Surrogate-model predictions

ML-estimated r2SCAN+rVV10 gives Nb$_{6}$C$_{5}$(021) grown on Cu(100) a work per unit area to separate the interface into two free surfaces of 2.9 J m⁻².

ML-estimated r2SCAN+rVV10 gives Mo(110) grown on Sb$_{2}$Te$_{2}$Se(0001) (remark: this method failed a lab check: work of separation) a work per unit area to separate the interface into two free surfaces of 1.7 J m⁻².